Surrogate-model predictions

Calculations on the S_O-Ta_Hf complex in polar orthorhombic HfO2 with ML-HSE06 yield a neutral complex dissociation energy of 0.48 eV. With estimated HSE06, we obtain for Y occupying one Zr site and the As_Hf substitutional defect on neighbouring sites in HfZrO4 [Pc] (an ordered alloy) (remark: shallow levels aren't counted) a +1/0 thermodynamic level (from VBM) of 0.56 eV. Calculations on the P-on-Ge substitution and the Mn_i defect on neighbouring sites in germanium with ML-estimated HSE06 (remark: shallow levels aren't counted) yield a position of the +2/+1 level above the VBM of 0.29 eV. Calculations on interstitially diffusing W carrying total charge +3 in SiC [P63mc] (4H) with estimated r2SCAN yield a long-range migration barrier of 2.35 eV. Calculations on substitutional Ag on the Si site paired with In substituting for Si at nearest-neighbour distance in diamond cubic Si with ML-estimated HSE06 yield a defect-pair binding energy for Ag_Si(+1) + In_Si(-1) → Ag_Si–In_Si(0) of 1.37 eV. With ML-estimated HSE06, we obtain for a complex of an extra Ga atom between lattice sites and Mn substituting for Ga at nearest-neighbour separation in monoclinic Ga2O3 (remark: shallow levels aren't counted) a transition level above valence band (+4/+3) of 0.38 eV. With surrogate HSE06, we obtain for Ca on the Zr site paired with a Cu interstitial in monoclinic ZrO2 (remark: shallow levels aren't counted) a 0/-1 ionization level above the VBM of 2.88 eV. With ML-estimated HSE06, we obtain for C on In's site next to F on P's site in zinc-blende InP [F-43m] (remark: shallow levels aren't counted) a +1/0 thermodynamic level below the CBM of 0.18 eV. With ML-HSE06, we obtain for Se at a site normally held by S and C on the S sublattice on neighbouring sites in 2H-WS2 [P63/mmc] a binding energy (positive if they attract) (C_S(-1) + Se_S(0) → C_S–Se_S(-1)) of 0.03 eV. Calculations on substitutional Hf on the Ga sublattice next to a Ni atom at an interstitial site in wurtzite GaN [P63mc] with surrogate HSE06 yield a binding energy for Hf_Ga(+1) + Ni_i(+2) → Hf_Ga–Ni_i(+3) of -1.09 eV. With surrogate HSE06, we obtain for a complex of Ga in place of one Ge atom and a Cu_i interstitial in quartz-type GeO2 a binding energy (positive if they attract) (Ga_Ge(-1) + Cu_i(+1) → Ga_Ge–Cu_i(0)) of 1.17 eV. With estimated HSE06, we obtain for Al on C's site next to vanadium (V, which isn't a vacancy) on C's site in C [Fd-3m] a binding energy (positive if they attract) (Fermi level at mid-gap) of 0.88 eV. Calculations on Mn migration by the vacancy mechanism in MgO [Fm-3m] (rock-salt, on Mg's site, paired with a vacancy of Mg, charge -2) with ML-predicted r2SCAN yield a migration barrier of 2.04 eV. With ML-estimated HSE06, we obtain for the Li_Ti-N_i pair in anatase TiO2 a stabilization energy of the pair in Li_Ti(-3) + N_i(0) → Li_Ti–N_i(-3) of 0.44 eV. With ML-predicted r2SCAN, we obtain for vacancy-assisted I on Se sites (with V_Se), q = +3 in ZnSe [F-43m] (zinc-blende) an activation energy for migration of 1.69 eV. With estimated HSE06, we obtain for the Si_Zn substitutional defect next to a single Si atom replacing Zn in zinc-blende ZnTe a fixed-charge binding energy (q = 0) of 0.59 eV.